Estimated by a model fitted to DFT

{"formula": "4H-SiC", "sg": "P63mc", "case": "vacancy of Si next to interstitial Co", "xc": "estimated DFT-HSE06", "remark": "shallow levels aren't counted", "(-1/-2) level relative to the valence band maximum [eV]": 2.51}